Surrogate-model predictions

Q: What does ML-predicted r2SCAN+rVV10 give for a film of orthorhombic Sr$_{3}$Sn$_{2}$O$_{7}$(100) on spinel Mg$_{2}$GeO$_{4}$(110)?
A: The work per unit area to separate the interface into two free surfaces is 1.16 J/m2.

Q: What does ML-predicted r2SCAN+rVV10 give for a film of cubic YH$_{2}$(110) on hexagonal Na$_{3}$Sb(0001) (remark: this method failed a lab check: work of separation)?
A: The work per unit area to separate the interface into two free surfaces is 0.81 J/m2.